Surrogate-model predictions

When the first-neighbour pair formed by W on the Ga sublattice and the P-on-Ga substitution in cubic GaP is calculated with ML-predicted HSE06, the energy lowering upon pairing, P_Ga(+2) + W_Ga(+1) → P_Ga–W_Ga(+3) is -0.54 eV.
We ran estimated HSE06 on substitutional Ti on the Hf site paired with a single Ca atom replacing Hf at nearest-neighbour distance in polar orthorhombic HfO2 (remark: shallow levels aren't counted) and found that its -3/-4 ionization level above the VBM is 5.57 eV.
We ran ML-HSE06 on Li substituting for La and one Cu atom in place of a host La atom side by side in rhombohedral LaAlO3 (R-3c) (remark: shallow levels aren't counted) and found that its transition level above valence band (-2/-3) is 1.35 eV.
When a complex of Al at an In site and a Na atom occupying an In site in zinc-blende InP is calculated with ML-predicted HSE06, the binding energy (positive if they attract) (Al_In(0) + Na_In(0) → Al_In–Na_In(0)) is 0.17 eV.
When bromine at an oxygen site next to an aluminum vacancy in α-Al2O3 is calculated with estimated HSE06, the charge-conserving binding energy for Br_O(+1) + v_Al(-1) → Br_O–v_Al(0) is 3.76 eV.
When one C atom in place of a host La atom immediately neighbouring substitutional Ti on the La site in hexagonal La2O3 is calculated with estimated HSE06, the defect-pair binding energy for C_La(-5) + Ti_La(0) → C_La–Ti_La(-5) is 0.76 eV.
When the nearest-neighbour configuration of an extra Na atom between lattice sites and substitutional As on the Si site in 4H-SiC is calculated with ML-predicted HSE06, the complex binding energy, As_Si(+1) + Na_i(+1) → As_Si–Na_i(+2) is -0.45 eV.
We ran ML-predicted HSE06 on Ge substituting for Ga adjacent to a single Be atom replacing Ga in ZB GaAs and found that its Fermi-level-dependent binding energy at mid-gap is 0.27 eV.
When Sn on the Cd site paired with a Cd vacancy [0] in CdTe (zinc-blende) is calculated with estimated r2SCAN, the activation energy for migration is 1.77 eV.
When Mo on Ge's site next to Y on Ge's site in alpha-quartz GeO2 (P3121) is calculated with ML-predicted HSE06 (remark: shallow levels aren't counted), the location of ε(0/-1) above the valence band edge is 3.96 eV.
We ran ML-estimated r2SCAN on Zn on the C site paired with a C vacancy, q = +2 in C (Fd-3m) (diamond-cubic) and found that its migration enthalpy is 6.71 eV.
When an empty Si lattice site and substitutional Mn on the Si site on neighbouring sites in sinoite (Si2N2O) is calculated with ML-predicted HSE06 (remark: shallow levels aren't counted), the thermodynamic -4/-6 level above the valence band is 5.35 eV.